Estimated by a model fitted to DFT

Crystal, Space group, Case, Method, Result
quartz (SiO2), P3221, H atom at an interstitial site beside a Br atom occupying an O site, ML-predicted HSE06, equilibrium binding energy at the conduction band's bottom -0.45 eV
monoclinic ZrO2, P21/c, K_Zr-Ti_Zr complex, ML-estimated HSE06, fixed-charge binding energy for K_Zr(0) + Ti_Zr(0) → K_Zr–Ti_Zr(0) 0.98 eV
bixbyite Sc2O3, -, phosphorus substituting for oxygen paired with a cobalt atom at an interstitial site, surrogate HSE06, binding energy for P_O(-1) + Co_i(-1) → P_O–Co_i(-2) 0.53 eV
zinc-blende BAs, -, Be at a site normally held by B in the first coordination shell of Hf on the B sublattice, surrogate HSE06, neutral complex dissociation energy 2.34 eV
rock-salt MgO, -, nearest-neighbor pair of a Sb atom occupying a Mg site and a Be_Mg substitution, surrogate HSE06, "binding energy, neutral complex from neutral partners 0.75 eV"
zinc-blende SiC, -, one N atom in an interstitial position paired with B substituting for C at nearest-neighbour distance, surrogate HSE06, association energy for B_C(0) + N_i(+1) → B_C–N_i(+1) 2.41 eV
beta-Ga2O3, -, Mo substituting for Ga beside a Be atom occupying a Ga site, ML-predicted HSE06, binding energy (positive if they attract) (Fermi level at mid-gap) 0.94 eV
polar orthorhombic HfO2, -, nearest-neighbor pair of a vacant oxygen site and substitutional lithium on the hafnium sublattice, ML-estimated HSE06, pair binding energy for a Fermi level at the host's own trapped hole's level 1 eV
wurtzite ZnO, P63mc, "nearest-neighbor pair of a Zn interstitial and an extra, interstitial Cu atom", ML-HSE06, binding energy associated with Cu_i(+1) + Zn_i(+2) + 2 e⁻ → Cu_i–Zn_i(+1) -0.19 eV
alpha-SnO, -, nearest-neighbour pair of C on the O sublattice and the Ti_Sn substitutional defect, ML-estimated HSE06, binding energy associated with C_O(0) + Ti_Sn(0) → C_O–Ti_Sn(0) 0.07 eV
zinc-blende ZnS, -, complex of substitutional Ag on the Zn sublattice and C in place of one S atom, ML-predicted HSE06, "binding energy, neutral complex from neutral partners 0.95 eV"
α-quartz GeO2, -, Ca_Ge-N_O pair, estimated HSE06, binding energy for Ca_Ge(-2) + N_O(-1) → Ca_Ge–N_O(-3) -1.84 eV